Estimates, from a fitted model

The ML-estimated coefficient of thermal expansion of orthorhombic Hf₂Zr₅AgN₅ (Pna2₁) has a value of 6.8 10⁻⁶/K. We take the ML-estimated linear thermal expansion coefficient of Fe₂.₈₃Ti₀.₁₇O₄ to be 9.6 10⁻⁶/K. In Rb₁₃Fe₃Ag₅S₁₂, ML-estimated linear thermal expansion coefficient is 25.1 ppm/°C. Meanwhile, the ML-estimated linear thermal expansion coefficient of Tm₂MgGeO₆ is 5.4 10⁻⁶/K.